Estimates for ideal, clean interfaces

crystal; theory; remark; result
cubic LiI(111)/hexagonal CdSe(0001)A junction; ML-r2SCAN+rVV10; -; ideal work of separation (W_sep) 0.77 J m-2
Pm-3m TmAu(110) on Pnma Ca2Ge(100); ML-r2SCAN+rVV10; this method failed a lab check: work of separation; ideal work of separation (W_sep) 1.26 J m-2
Fd-3m LaNi2(111) on P6/mmm TiB2(10-11); ML-r2SCAN+rVV10; -; ideal work of separation (W_sep) 2.74 J m-2
Cmcm YGe(001) on Fm-3m Li2Se(111); ML-r2SCAN+rVV10; this method failed a lab check: work of separation; ideal work of separation (W_sep) 0.77 J m-2
hexagonal Co(10-10)/trigonal SiO2(01-11) junction; ML-r2SCAN+rVV10; this method failed a lab check: work of separation; ideal work of separation (W_sep) 1.75 J m-2
hexagonal BN(0001)/tetragonal PbF4(001) junction; ML-r2SCAN+rVV10; -; ideal work of separation (W_sep) 0.42 J m-2
F-43m GaP(110) on Pm-3m KZnF3(100); ML-r2SCAN+rVV10; -; ideal work of separation (W_sep) 0.97 J m-2
hexagonal LaGa2(10-12)/tetragonal Sn(100) junction; ML-r2SCAN+rVV10; -; ideal work of separation (W_sep) 1.72 J m-2
monoclinic TaSb2(10-1)/orthorhombic SrSn(010) junction; ML-r2SCAN+rVV10; -; ideal work of separation (W_sep) 0.96 J m-2
orthorhombic LaCrO3(001)/tetragonal InGaP2(112) [zincblende (110)] junction; ML-r2SCAN+rVV10; -; ideal work of separation (W_sep) 1.61 J m-2
Pb(001) on top of Ca-terminated orthorhombic perovskite-type CaZrO3(010); ML-r2SCAN+rVV10; this method failed a lab check: a work of adhesion's change between two substrates; separation work 0.55 J m-2
cubic PrHg(111)/hexagonal Ta2AlC(0001) junction; ML-r2SCAN+rVV10; -; ideal work of separation (W_sep) 3.03 J m-2
F-43m GaSb(100) on Pnnm RuAs2(101); ML-r2SCAN+rVV10; -; ideal work of separation (W_sep) 1.82 J m-2
cubic NbO(100)/rhombohedral Ni3S2(10-11) junction; ML-r2SCAN+rVV10; -; ideal work of separation (W_sep) 2.87 J m-2
cubic CoS2(100)/cubic TiIr3(100) junction; ML-r2SCAN+rVV10; -; ideal work of separation (W_sep) 3.41 J m-2
P4/mmm TiAl(101) on Fm-3m YSb(100); ML-r2SCAN+rVV10; -; ideal work of separation (W_sep) 1.73 J m-2
cubic PbTe(110)/cubic Si(100) junction; ML-r2SCAN+rVV10; -; ideal work of separation (W_sep) 1.24 J m-2
orthorhombic PtGe(001)/hexagonal Li3P(0001) junction; ML-r2SCAN+rVV10; this method failed a lab check: work of separation; ideal work of separation (W_sep) 1.29 J m-2
tetragonal Ba2HfS4(101)/tetragonal BaTiO3(100) junction; ML-r2SCAN+rVV10; -; ideal work of separation (W_sep) 0.84 J m-2
Pm-3m ThRh3(100) on P63/mmc InSe(0001); ML-r2SCAN+rVV10; this method failed a lab check: work of separation; ideal work of separation (W_sep) 2 J m-2
CuAu(101) on top of wurtzite-type GaN(10−10); ML-r2SCAN+rVV10; this method failed its lab check; separation work 1.62 J m-2
rhombohedral Bi(01-12)/orthorhombic NiGe(001) junction; ML-r2SCAN+rVV10; -; ideal work of separation (W_sep) 1.25 J m-2
Pm-3m KZnF3(100) on Pm-3m BaZrO3(100); ML-r2SCAN+rVV10; -; ideal work of separation (W_sep) 2.39 J m-2
cubic YPt3(110)/cubic YNi2(110) junction; ML-r2SCAN+rVV10; -; ideal work of separation (W_sep) 4.49 J m-2